Surrogate-model predictions

P-6m2 ZrTe(10-11) on Pm-3m HoTl(110) by estimated r2SCAN+rVV10 → ideal work of separation (W$_{sep}$) 2.2 J/m^2
Pm-3m ThTe(100) on top of P2$_1$3 RuSi(100) by estimated r2SCAN+rVV10 (remark: this method failed a lab check: work of separation) → ideal work of separation (W$_{sep}$) 4.3 J/m^2
Pnnm CaCl$_2$(110) on top of Pm-3m BaZrO$_3$(110) by estimated r2SCAN+rVV10 → ideal work of separation (W$_{sep}$) 1.1 J/m^2
P2$_1$/c Co$_2$Al$_9$(101) on top of R-3m NaRhO$_2$(0001) by estimated r2SCAN+rVV10 (remark: this method failed a lab check: work of separation) → ideal work of separation (W$_{sep}$) 1.3 J/m^2
P21/m TaSe3(001) on Pa-3 PdAs2(110) by estimated r2SCAN+rVV10 → ideal work of separation (W$_{sep}$) 0.7 J/m^2
Cmcm TiSi$_2$(021) on top of Fm-3m HgF$_2$(111) by estimated r2SCAN+rVV10 (remark: this method failed a lab check: work of separation) → ideal work of separation (W$_{sep}$) 2.6 J/m^2
P6$_3$/mmc Cd(0001) on top of Pnma PbCl$_2$(001) by estimated r2SCAN+rVV10 (remark: this method failed a lab check: work of separation) → ideal work of separation (W$_{sep}$) 0.4 J/m^2
Ce(001) on ZnO(11−20) (wurtzite structure) by estimated r2SCAN+rVV10 (remark: this method failed a lab check: a work of adhesion's change between two substrates) → separation work 2.4 J/m^2
R-3m RbSmO$_2$(0001) on top of P2$_1$/c NdCuS$_2$(001) by estimated r2SCAN+rVV10 → ideal work of separation (W$_{sep}$) 0.6 J/m^2
Fm-3m Ac(110) on top of I4$_1$/a CaMoO$_4$(001) by estimated r2SCAN+rVV10 (remark: this method failed a lab check: work of separation) → ideal work of separation (W$_{sep}$) 1.2 J/m^2
Fm-3m ScAs(100) on top of P2$_1$/m ZrSe$_3$(001) by estimated r2SCAN+rVV10 (remark: this method failed a lab check: work of separation) → ideal work of separation (W$_{sep}$) 0.4 J/m^2
P6$_3$/mmc La(0001) on top of Pnma CaSnO$_3$(001) by estimated r2SCAN+rVV10 (remark: this method failed a lab check: work of separation) → ideal work of separation (W$_{sep}$) 3.6 J/m^2
Ta(110) on CaWO4(112) (scheelite structure) by estimated r2SCAN+rVV10 (remark: this method failed a lab check: a work of adhesion's change between two substrates) → separation work 1.8 J/m^2
Nb(110) on C-ended W2C(110) (ζ-Fe2N structure) by estimated r2SCAN+rVV10 (remark: this method has passed no lab check, and failed one on pairs that react) → separation work 4.5 J/m^2
P63/mcm Zr5Si3(10-10) on Pm-3m Sc3InN(110) by estimated r2SCAN+rVV10 → ideal work of separation (W$_{sep}$) 2.7 J/m^2
P6$_3$mc GaN(11-20) on top of Fddd BaAu$_2$P$_4$(001) by estimated r2SCAN+rVV10 → ideal work of separation (W$_{sep}$) 1.4 J/m^2